Properties predicted by machine learning for real and hypothetical materials.

[ML-HSE06] CsPu3O9 (space group Cmmm): predicted energy gap = 1.28 eV
[ML-r²SCAN+rVV10 with HSE06 band edges] La3TaO7(110) [Cmcm] with a Mo(110) [Im-3m] overlayer (remark: this method failed a lab check): n-SBH = 1.70 eV
[ML-r2SCAN] crystalline HfN deposited on a-HfO2 (remark: a learned potential made the glass): unrelaxed work of separation = 2.78 J/m2
[ML-r2SCAN] La2SiO5 (space group C2/c): electronic part of the relative permittivity at the r²SCAN level = 3.45
[ML-r2SCAN] AgRh5Se8 (space group Pc): ħω_p = 0.95 eV
[ML-r²SCAN+rVV10 with HSE06 band edges] NaF(100) [Fm-3m]/BaSnO3(110) [Pm-3m] interface, coincidence cell 4: VBM of NaF relative to BaSnO3 = -2.22 eV
[ML-r2SCAN] Zn2NiTi3O9 (space group P-3): total (electronic + ionic) dielectric constant = 26.0
[ML-r²SCAN+rVV10 with HSE06 band edges] Al(001) on CaMoO4(112) (scheelite structure): n-SBH = 0.45 eV
[ML-r²SCAN with HSE06 band edges] ZnSnN2 (space group Pna21), Va_Zn (remark: further charges may be stable): charge-state transition level (0/1−) referenced to the VBM = 0.73 eV
[ML-r²SCAN+rVV10] P63/mmc V2AlC(0001) on R-3c Ga2O3(10-11) (remark: this method failed a lab check): W_sep = 3.45 J/m2
[ML-HSE06] Sr3SnTe4 (space group R-3m): predicted energy gap = 2.04 eV
[ML-HSE06] Ba2LaAg5O6 (space group C2/m), Li on Ba's site (remark: further charges may be stable): charge-state transition level (0/1−) referenced to the VBM = 0.19 eV
[ML-r²SCAN+rVV10 with HSE06 band edges] K2Te(110) [Fm-3m] with a LaRh(010) [Cmcm] overlayer (remark: this method failed a lab check): n-SBH = 0.41 eV
[ML-r2SCAN] K2PrAsH4 (space group I4mm): hole effective mass mh* = 0.82 m_0
[ML-r²SCAN+rVV10] amorphous Zr35Ge10In55 (remark: a learned potential made the glass): mass density (ρ) = 7.06 g cm⁻³
[ML-r²SCAN with hybrid band edges] a-ScO1.09N0.27/4H-SiC (remark: a learned potential made the glass; this method failed a lab check): conduction-edge offset (Sc1O1.09N0.27 minus 4H-SiC) = 0.17 eV